Compound & Symmetry & Case & Method & Remark & Result \\
\hline
cubic BaPtO3 & Im-3m, No. 229 & Ba–Pt antisite pair, charge: 0 & ML-r2SCAN meta-GGA & - & formation energy of a close antisite pair 6.20 eV \\
NaTaO3/K0.5Ag0.5NbO3 on BiScO3(001) & - & - & an ML model of a dielectric-dependent hybrid + spin-orbit coupling & this method failed a lab check & band offset VBM(NaTaO3) − VBM(K0.5Ag0.5NbO3) -0.42 eV \\
aluminum boron zinc barium oxide glass (Al0.56B0.27Zn0.1Ba0.07O1.415) & - & - & ML-r²SCAN+rVV10 & a learned potential made the glass & E_form -2.91 eV per atom \\
GaAsP (P content 81.25%)/Al0.1875Ga0.8125As0.625P0.375 interface grown on GaSb(110) & - & - & ML-HSE06 + spin-orbit coupling & this method failed a lab check & band offset CBM(Al0.1875Ga0.8125As0.625P0.375) − CBM(GaAs0.1875P0.8125) 0.12 eV \\
Zr-Nb-W-O glass (cation ratio Zr:Nb:W = 85:8:7) & - & - & ML-r²SCAN+rVV10 & a learned potential made the glass & E_form -3.47 eV per atom \\
orthorhombic PdSe2 (001) on a rhombohedral YOF (0001) substrate & - & - & ML-r²SCAN+rVV10 with HSE06 band edges & - & band offset VBM(PdSe2) − VBM(YOF) 2.30 eV \\
orthorhombic Lu4CoSe3 (221) & Cmcm, No. 63 & - & ML-r2SCAN meta-GGA & - & work function 3.13 eV \\
rhombohedral InSbO3 & R-3, No. 148 & - & ML-HSE06+D3 & - & ΔE_f -1.49 eV per atom \\
tetragonal BaHfRuSe2O4 & P-4m2, No. 115 & - & ML-r2SCAN meta-GGA & - & ΔE_f -2.15 eV per atom \\
cubic SrTiO3 (100) on a β-Ag2MoO4 (110) substrate & - & - & ML-r²SCAN+rVV10 with HSE06 band edges & - & band offset VBM(SrTiO3) − VBM(Ag2MoO4) -0.21 eV \\
tetragonal La2RuRh3P4 & P-4m2, No. 115 & - & ML-r2SCAN meta-GGA & - & ΔE_f -1.21 eV per atom \\
Zn4BeO5 & Imm2 & (110) surface, from the bulk band edges & ML-HSE06 hybrid DFT & - & E_vac − E_VBM 6.92 eV \\
triclinic C32H24N2O2 & P-1, No. 2 & - & ML-HSE06 hybrid DFT & - & estimated band-gap energy 2.49 eV \\
Gd2Ge2O7 & P41212 & (110) surface & ML-r2SCAN meta-GGA & - & E_vac − E_VBM 6.30 eV \\
AlAsSb (Sb content 37.5%)/InAlP (In content 81.25%) interface grown on InP(110) & - & - & ML-HSE06 + spin-orbit coupling & this method failed a lab check & band offset CBM(In0.8125Al0.1875P) − CBM(AlAs0.625Sb0.375) -0.41 eV \\
orthorhombic Lu2Mg3O6 & Fddd, No. 70 & - & ML-r2SCAN meta-GGA & - & electron band mass 0.42 m_e \\